Surrogate-model predictions

| Compound | Functional | Remark | Ideal work of separation [J m-2] |
|---|---|---|---|
| Cmcm Pd3Te2(021) on Pbam Ru5Si3(100) | ML-predicted r2SCAN+rVV10 | - | 2.94 |
| ZrRu(111)/LaRh2(111) stack | ML-predicted r2SCAN+rVV10 | - | 3.13 |
| Rb2TeCl6(111)/MnTe(0001) stack | ML-predicted r2SCAN+rVV10 | - | 0.2 |
| CuInTe2(110)/PbTe(110) stack | ML-predicted r2SCAN+rVV10 | - | 0.71 |
| PbSe(110)/rhombohedral LaAlO3(10-14) stack | ML-predicted r2SCAN+rVV10 | - | 0.68 |
| tetragonal GeO2(100)/PbCl2(100) stack | ML-predicted r2SCAN+rVV10 | - | 0.51 |
| hexagonal Co(10-10)/LaGa2(10-12) stack | ML-predicted r2SCAN+rVV10 | - | 2.73 |
| Ni3Si(111)/Ti2AlC(0001) stack | ML-predicted r2SCAN+rVV10 | - | 5.04 |
| R-3m Bi4Se3(0001) on P-3m1 Sb2Te(0001) | ML-predicted r2SCAN+rVV10 | - | 0.48 |
| SrSn(010)/VH2(111) stack | ML-predicted r2SCAN+rVV10 | - | 0.91 |
| MgTi2O5(001)/Mg2PN3(100) stack | ML-predicted r2SCAN+rVV10 | - | 1.24 |
| film of Cu(001) on HfN(110) (rock salt type) | ML-predicted r2SCAN+rVV10 | this method has passed no lab check, and failed one on pairs that react | 3.02 |
| P63/mmc Os(10-10) on P4/mmm PdHg(101) | ML-predicted r2SCAN+rVV10 | - | 3.22 |
| RuAl(110) on ZrO2(−111) (baddeleyite structure) | ML-predicted r2SCAN+rVV10 | this method failed a lab check: a work of adhesion's change between two substrates | 1.53 |
| Pd3Te2(110)/LaSn3(100) stack | ML-predicted r2SCAN+rVV10 | - | 1.89 |
| Fm-3m PtIn2(110) on Fm-3m Cs2GeF6(111) | ML-predicted r2SCAN+rVV10 | this method failed a lab check: work of separation | 0.21 |